Estimated by a model fitted to DFT

SiGe(110)/rhombohedral LaAlO₃(01-12) stack by ML-predicted r2SCAN+rVV10 -> W_sep 1.2 J/m²
Cu₂GeSe₃(010)/perovskite CaSnO₃(100) stack by ML-predicted r2SCAN+rVV10 -> W_sep 1.2 J/m²
Ru(10-10)/RuO₂(110) stack by ML-predicted r2SCAN+rVV10 -> W_sep 2.9 J/m²
R-3c Ga2O3(01-12) on R-3c Al2O3(01-12) by ML-predicted r2SCAN+rVV10 -> W_sep 4 J/m²
hexagonal Co(0001)/NdN(100) stack by ML-predicted r2SCAN+rVV10 (remark: this method failed a lab check: work of separation) -> W_sep 2 J/m²
LaMg₂(111)/rhombohedral Ga₂O₃(01-12) stack by ML-predicted r2SCAN+rVV10 (remark: this method failed a lab check: work of separation) -> W_sep 2.4 J/m²
Amm2 KNbO3(010) on Cmc21 ZrGeTe4(010) by ML-predicted r2SCAN+rVV10 -> W_sep 0.4 J/m²
V₃Si(100)/InSb(100) stack by ML-predicted r2SCAN+rVV10 (remark: this method failed a lab check: work of separation) -> W_sep 2.6 J/m²
Fd-3m LaPt2(111) on Pm-3m CoAl(100) by ML-predicted r2SCAN+rVV10 -> W_sep 4.1 J/m²
Pm-3m YAg(110) on Pnma BaI2(100) by ML-predicted r2SCAN+rVV10 (remark: this method failed a lab check: work of separation) -> W_sep 0.7 J/m²
I4/mcm Co2B(101) on Fm-3m HoTe(100) by ML-predicted r2SCAN+rVV10 -> W_sep 2.3 J/m²
Fm-3m CoSi2(110) on F-43m Li2AgSb(110) by ML-predicted r2SCAN+rVV10 (remark: this method failed a lab check: work of separation) -> W_sep 1.7 J/m²
F-43m ThNiSn(110) on P212121 BeO2H2(001) by ML-predicted r2SCAN+rVV10 -> W_sep 0.8 J/m²
R-3m KLaTe2(0001) on P42/mnm SnO2(100) by ML-predicted r2SCAN+rVV10 -> W_sep 0.4 J/m²
Fm-3m HfN(100) on P63/mmc Ti3AlC2(0001) by ML-predicted r2SCAN+rVV10 -> W_sep 2.6 J/m²
Gd₂BiO₂(001)/CrB₄(101) stack by ML-predicted r2SCAN+rVV10 -> W_sep 2.8 J/m²
Nb₃B₄(101)/hexagonal Co(10-10) stack by ML-predicted r2SCAN+rVV10 -> W_sep 4.1 J/m²
P-3m1 Ac2O3(0001) on Pnma PbBr2(001) by ML-predicted r2SCAN+rVV10 -> W_sep 0.7 J/m²
TiB(101)/RhTe(10-10) stack by ML-predicted r2SCAN+rVV10 -> W_sep 3.6 J/m²
LiCoO₂(10-14)/LiF(100) stack by ML-predicted r2SCAN+rVV10 -> W_sep 1.5 J/m²
CsF(100)/Ga₂AsP(100) [zincblende (110)] stack by ML-predicted r2SCAN+rVV10 -> W_sep 0.2 J/m²
tetragonal MoO₂(101)/HfSe₃(001) stack by ML-predicted r2SCAN+rVV10 (remark: this method failed a lab check: work of separation) -> W_sep 0.8 J/m²
TiW(100) [bcc (100)]/LaPb₃(100) stack by ML-predicted r2SCAN+rVV10 -> W_sep 2.3 J/m²
BaZnOS(010)/Ca₄P₂O(001) stack by ML-predicted r2SCAN+rVV10 -> W_sep 0.4 J/m²
V(110)/Si-terminated CoSi(111) (FeSi structure) stack by ML-predicted r2SCAN+rVV10 (remark: this method has passed no lab check, and failed one on pairs that react) -> W_sep 4.9 J/m²
ZrSi(010)/Th(100) stack by ML-predicted r2SCAN+rVV10 -> W_sep 2.4 J/m²
YGa₂(10-11)/hexagonal NbN(10-11) stack by ML-predicted r2SCAN+rVV10 -> W_sep 3.1 J/m²
PtGe(011)/Ir(110) stack by ML-predicted r2SCAN+rVV10 -> W_sep 3.5 J/m²
Ti(0001)/Ca-terminated CaZrO₃(010) (orthorhombic perovskite structure) stack by ML-predicted r2SCAN+rVV10 (remark: this method failed a lab check: a work of adhesion's change between two substrates) -> W_sep 1.8 J/m²
Pd₃Te₂(110)/FePt(001) stack by ML-predicted r2SCAN+rVV10 -> W_sep 3.1 J/m²
HoHg(111)/InTe(110) stack by ML-predicted r2SCAN+rVV10 -> W_sep 2 J/m²
WS₂(0001)/hexagonal GaN(0001)B stack by ML-predicted r2SCAN+rVV10 -> W_sep 0.5 J/m²